{"formula": "amorphous lanthanum zirconium oxynitride (Zr/(La+Zr) = 0.41, N/(N+O) = 0.4)", "xc": "ML-r²SCAN+rVV10", "remark": "a learned potential made the glass", "volumetric mass density [g/cc]": 5.89}
{"formula": "amorphous Co0.43Fe0.25Si0.18Nb0.14", "xc": "ML-DFT (r2SCAN)", "remark": "a learned potential made the glass", "volumetric mass density [g/cc]": 7.82}
{"formula": "amorphous Mo0.64Ti0.27Hf0.09", "xc": "ML-DFT (r2SCAN)", "remark": "a learned potential made the glass", "volumetric mass density [g/cc]": 8.96}
{"formula": "amorphous Si57Sr22Ir21 oxide", "xc": "ML-r²SCAN+rVV10", "remark": "a learned potential made the glass", "volumetric mass density [g/cc]": 4.03}